ML estimates for materials that may not exist

RuTiC in P4/nmm, No. 129; ML-r²SCAN; bulk modulus B 264 GPa
Mn2MoRe2N6 in P1, No. 1; ML-r²SCAN; bulk modulus B 225 GPa
Sr2SiS4 in P21/m; ML-r²SCAN+rVV10; bulk modulus B 40 GPa
W5FeB18 in P3m1, No. 156; ML-r²SCAN; bulk modulus B 284 GPa
Li7Zr16U4N30 in Pmmm, No. 47; ML-r²SCAN; bulk modulus B 186 GPa
ScIn2IrPt2 in P-6m2, No. 187; ML-r²SCAN; bulk modulus B 154 GPa
Y4Sc3MoO12 in I41/amd, No. 141; ML-r²SCAN; bulk modulus B 173 GPa
Pd3S2 in R32, No. 155; ML-r²SCAN; bulk modulus B 115 GPa
Sr2MgSn2F10 in Cm, No. 8; ML-GGA-PBEsol; bulk modulus B 40 GPa
Tb2Te3 in C2/m, No. 12; ML-r²SCAN+D4; bulk modulus B 33 GPa
In6Ga11Cu14Si in Pmmn; ML-r²SCAN; bulk modulus B 99 GPa
YGaSe2 in R-3m, No. 166; ML-r²SCAN+rVV10; bulk modulus B 45 GPa